Approximate values from a learned model for possibly hypothetical materials (not simulated directly).

According to ML-r2SCAN meta-GGA, Cu8Hg2Pd (C2/m) has a hyperbolic window width of 0.00 eV.
According to ML-r2SCAN meta-GGA, Br3CLa8O4 (R-3m) has a hyperbolic window width of 0.00 eV.
According to ML-r2SCAN meta-GGA, CaMg2Pt2Se2 (P4_2/mnm) has a hyperbolic window width of 0.23 eV.
According to ML-r2SCAN meta-GGA, Co5TaY4 (P4/mmm) has a hyperbolic window width of 0.00 eV.